Please note that all values here are machine-learned estimates of the indicated method's results, not actual calculations or measurements. Some random noise has been added.

Note on H on the O sublattice in the first coordination shell of substitutional Na on the Y site in Y2O3 (remark: all defects neutral): pairwise binding energy with ML-predicted HSE06 is 2.4 eV.
Applied to the Cr(110)/antifluorite-type Na2O(111) junction incorporating 6.7 atoms of O per square nanometre (remark: not checked against measurements), ML-predicted r2SCAN gives the relaxed separation work (lower of the values for leaving the impurity on the film or on the substrate) as 0.5 J/m².
In the case of an interstitial Li atom immediately neighbouring a single Be atom replacing Si in Si (Fd-3m), the binding energy (energy released when two neutral defects form a neutral pair) from ML-predicted HSE06 is 1.7 eV.
System: the S interstitial where W5Si3 meets Si(111) (remark: an idealized interface); functional: ML-predicted r2SCAN; segregation energy (dopant energy at the best interface site minus that inside the semiconductor): -1.6 eV.
For a system consisting of the Ni(111)/AlF3(11-20) (rhombohedral trifluoride structure) boundary decorated with an amount of S equivalent to 1/4 ML (remark: this method failed a lab check: a work of adhesion's change between two substrates), the ML-predicted r2SCAN+rVV10 relaxed film-substrate work of separation is about 0.34 J/m².
When interstitial F at the V3Si (A15)/Si(110) interface (remark: an idealized interface) is treated with ML-predicted r2SCAN, the best-site segregation energy is -1.08 eV.
The ML-predicted r2SCAN prediction for the segregation energy (minimum dopant energy over interface sites minus its energy within the semiconductor) of a single vanadium interstitial at the junction of CuAl (relaxed from COD 9017528) and Si(111) (remark: an idealized interface) is -2.4 eV.
As for monolayer MoSe2 with an adsorbed Pd atom sitting right next to H substituting for Se, the pair binding energy (neutral charge states, negative if unbound) with ML-predicted HSE06 comes out at 2.5 eV.
Here the cluster binding energy (isolated neutral vacancy and dopants minus the neutral cluster) for a complex of one vacancy and one Se and one Be on adjoining lattice sites in silicon is given by ML-predicted HSE06 as 4.0 eV.
Next is substitutional Cu on the Ge site immediately neighbouring a single In atom replacing Ge in Ge (Fd-3m), where ML-predicted HSE06 puts the defect binding energy (pair and separate parts all uncharged, positive means bound) at 0.8 eV.
In this work, the segregation energy (minimum dopant energy over interface sites minus its energy within the semiconductor) for ZrGe2 (C49) on Ge(001) with a single W interstitial at the interface (remark: an idealized interface) at the ML-predicted r2SCAN level is about -4.1 eV.
For the bulk-to-interface transfer energy (dopant energy at the best interface site minus that in the semiconductor) of interstitial Zr in the interfacial region of Ti2Ga3/Si(111) (remark: an idealized interface), ML-predicted r2SCAN yields -2.3 eV.
With ML-predicted r2SCAN, the segregation energy per dopant atom for interstitial Co at the boundary between Si(001) and a film of CuSe2 (remark: an idealized interface) is -0.83 eV.
